## MnY2ZrS6 (R3), at 300 K
ML-DFT-r2SCAN results
phonon thermal conductivity of the isotopically pure crystal: 2.3 W/m·K